Values estimated by a neural network for known or invented materials (not calculations):

Calculations on SnO2-In2O3-ZnO glass (molar ratio 70:11.1:18.9) with ML-r2SCAN with HSE06's shift (remark: a learned potential made the glass; this method failed a lab check) yield a refractive index at 633 nm of 2.090. With ML-r2SCAN with HSE06's shift, we obtain for amorphous Fe72Nb28 oxynitride with 39% N (remark: a learned potential made the glass; this method failed a lab check) a refractive index at 633 nm of 2.396. With ML-r2SCAN with HSE06's shift, we obtain for Ga0.79Zn0.21O1.08N0.21 glass (remark: a learned potential made the glass; this method failed a lab check) a refractive index at 633 nm of 2.000. Calculations on Nb2O5–Y2O3–SnO2 glass (52.3 mol% Nb2O5, 31.2 mol% Y2O3, 16.5 mol% SnO2) with ML-r2SCAN with HSE06's shift (remark: a learned potential made the glass; this method failed a lab check) yield a refractive index at 633 nm of 2.112.